Machine-learning estimates, not calculations

crystal, theory, remark, work of separation [J/m²]
Cmcm HfGe2(010) on R-3m RbSmO2(10-14), surrogate r2SCAN+rVV10, this method failed a lab check: work of separation, 1.6
LaS(100) [Fm-3m] on a KZnF3(100) [Pm-3m] substrate, surrogate r2SCAN+rVV10, this method failed a lab check: work of separation, 1.29
Nb6C5(021) [C2/m] on a TaMoN(001) [P4/nmm] substrate, surrogate r2SCAN+rVV10, -, 1.96
CaCl2(110) [Pnnm] on a Cu2HgGeS4(001) [I-42m] substrate, surrogate r2SCAN+rVV10, -, 0.32
Mo(111) [Im-3m] on an Ir3Si(001) [I4/mcm] substrate, surrogate r2SCAN+rVV10, -, 5.24
ZnIn2Se4(001) [I-4] on a BaTiO3(100) [Amm2] substrate, surrogate r2SCAN+rVV10, -, 1.08
YZn(110) [Pm-3m] on a Mo3Ge(100) [Pm-3n] substrate, surrogate r2SCAN+rVV10, -, 3.19
CuPd(110)/KTaO3(110) (cubic perovskite type) interface, surrogate r2SCAN+rVV10, this method failed a lab check: a work of adhesion's change between two substrates, 0.9
P63/m Ti3Se4(10-10) on F-43m AlSb(110), surrogate r2SCAN+rVV10, this method failed a lab check: work of separation, 0.8
Be(0001)/Si2N2O(010) (sinoite type) interface, surrogate r2SCAN+rVV10, this method failed its lab check, 1.88
Pm-3m FeNi3(110) on I4/m Nb5Se4(100), surrogate r2SCAN+rVV10, -, 2.44
Ho(10-10) [P63/mmc] on a PdGe(111) [Pnma] substrate, surrogate r2SCAN+rVV10, -, 3.41
Na(110)/WB(110) (α-MoB type) interface, surrogate r2SCAN+rVV10, "this method has passed no lab check, and failed one on pairs that react", 1.49
Fm-3m Au(111) on P42/n Ag4SiO4(111), surrogate r2SCAN+rVV10, this method failed a lab check: work of separation, 1.28
Cu2HgSiTe4(110) [I-42m] on a BaSnO3(110) [Pm-3m] substrate, surrogate r2SCAN+rVV10, -, 0.84
Fm-3m ScB12(110) on Pnma CaTiO3(100), surrogate r2SCAN+rVV10, this method failed a lab check: work of separation, 2.63
Pb(111)/HfO2(100) (polar orthorhombic hafnia structure) interface, surrogate r2SCAN+rVV10, this method failed a lab check: a work of adhesion's change between two substrates, 0.48
NiAl(110)/Pd2Si(11−21) (Fe2P type) interface, surrogate r2SCAN+rVV10, "this method has passed no lab check, and failed one on pairs that react", 3.12
Ru2Si(100) [Pnma] on a Mg(0001) [P63/mmc] substrate, surrogate r2SCAN+rVV10, -, 3.33
MnIr(101) [P4/mmm] on a LiTl(110) [Pm-3m] substrate, surrogate r2SCAN+rVV10, -, 2.36
Pd3P2S8(0001) [P-3m1] on a PtS(100) [P42/mmc] substrate, surrogate r2SCAN+rVV10, -, 0.82
KMnF3(111) [Pm-3m] on a MgSiAs2(100) [I-42d] substrate, surrogate r2SCAN+rVV10, -, 1.54
P63/mmc Nb2GaC(0001) on R-3m KErTe2(10-14), surrogate r2SCAN+rVV10, this method failed a lab check: work of separation, 1.71
Tl(10-11) [P63/mmc] on a Mg(0001) [P63/mmc] substrate, surrogate r2SCAN+rVV10, -, 1.05
Nb5Te4(110) [I4/m] on a TaN(10-10) [P-6m2] substrate, surrogate r2SCAN+rVV10, -, 0.79
Y(0001)/Mo2C(110) (ζ-Fe2N type) interface, surrogate r2SCAN+rVV10, "this method has passed no lab check, and failed one on pairs that react", 3.62
YRh2(110) [Fd-3m] on a ZrO2(110) [Fm-3m] substrate, surrogate r2SCAN+rVV10, this method failed a lab check: work of separation, 2.39
Gd3NbO7(010) [Cmcm] on a La3TaO7(100) [Cmcm] substrate, surrogate r2SCAN+rVV10, -, 0.99
Pm-3n V3Si(100) on I4/mcm BaTe2(112), surrogate r2SCAN+rVV10, this method failed a lab check: work of separation, 2.12
YZn(100) [Pm-3m] on an YGe3(021) [Cmcm] substrate, surrogate r2SCAN+rVV10, -, 2.69
K(110) [Im-3m] on an YMg(110) [Pm-3m] substrate, surrogate r2SCAN+rVV10, -, 0.65
P63/mmc Cd(10-10) on P63/mmc Ti(0001), surrogate r2SCAN+rVV10, -, 2.75